| Formula | Theory | Remark | Unrelaxed work of adhesion [J/m2] |
|---|---|---|---|
| Pt3Mg electrode on amorphous Al2O3 | ML-r2SCAN meta-GGA | a learned potential made the glass | 1.81 |
| crystalline TiWN2 electrode on amorphous ZrO2 | ML-r2SCAN meta-GGA | a learned potential made the glass | 2.46 |
| Ga3Zr on amorphous Al2O3 | ML-r2SCAN meta-GGA | a learned potential made the glass | 0.84 |
| largely disordered Zr3Ni electrode on amorphous ZrO2 | ML-r2SCAN meta-GGA | a learned potential made the glass | 4.34 |
| AuOs on amorphous HfO2 | ML-r2SCAN meta-GGA | a learned potential made the glass | 0.64 |
| crystalline Cr3Al on amorphous Al2O3 | ML-r2SCAN meta-GGA | a learned potential made the glass | 2.28 |
| largely disordered Tl3Ti electrode on amorphous Al2O3 | ML-r2SCAN meta-GGA | a learned potential made the glass | 0.93 |
| ScTi electrode on amorphous HfO2, with 2 interfacial O atoms per nm² | ML-r2SCAN meta-GGA | a learned potential made the glass | 4.28 |